| formula | space group | system | method | remark | result |
|---|---|---|---|---|---|
| Fr2Li3LaTe4(001) slab | No. 113 | from the bulk band edges | ML-HSE | - | valence band maximum below the vacuum level 2.95 eV |
| Li3LaNi2 | P6/mmm | (10-13) surface | ML-r²SCAN | - | surface formation energy 0.77 J/m^2 |
| InxGa1−xAs (x = 0.8125)/InAs1−xPx (x = 0.375) on InP(001) | - | - | ML-HSE06 + SOC | this method failed a lab check | conduction band discontinuity ΔEc (positive if higher in InAs0.625P0.375) 0.14 eV |
| crystalline W3AlC4 in contact with amorphous HfO2, with 7 O/nm² at the interface | - | - | ML-r²SCAN | a learned potential made the glass; this method failed a lab check | EWF 4.15 eV |
| BaTiO3/LaGaxY1−xO3 (x = 0.25) on Ca0.5Pb0.5Zr0.5Hf0.5O3(001) | - | - | an ML model of a dielectric-dependent hybrid + SOC | this method failed a lab check | conduction band discontinuity ΔEc (positive if higher in LaGa0.25Y0.75O3) 3.01 eV |
| 37.2In2O3-17.8Ga2O3-27.9ZnO-17.1ZrO2 glass (mol%) | - | - | ML-r2SCAN+rVV10 | a learned potential made the glass | Young's modulus E 109 GPa |
| YGaSe3 | No. 40 | - | ML-HSE | - | ε∞ 5.70 |
| CrMn4S8 | No. 12 | - | ML-HSE | - | estimated band gap 0.00 eV |